Properties predicted by machine learning for materials that may not exist (not calculations).

Formula	Symmetry	Theory	Electron-phonon resistivity at 300 K [micro-ohm cm]
AlIn2Rh5Se2	I-4m2	ML-r²SCAN	46.4
Mg3V21B4C28	Immm	ML-r²SCAN	66
skutterudite EuPt4Ge12	-	ML-r²SCAN	87
CaPd2Ga2	P-3m1	ML-r²SCAN	15.6
TbCuSn5Bi8	Pmma	ML-PBEsol	56
BaLi4Ta6CrS15	P63mc	ML-r²SCAN	129
Ti3C2Bi	P63/mmc	ML-r²SCAN	20.4
RhCu	Pm-3m	ML-PBEsol	8.1